Estimates for ideal, clean interfaces

surrogate r²SCAN+rVV10 run on IrGe₄(0001) (P3₁21) deposited on ZnO(10-10) (P6₃mc) (remark: this method failed a lab check: work of separation) finished: work of separation W_sep = 1.59 J/m^2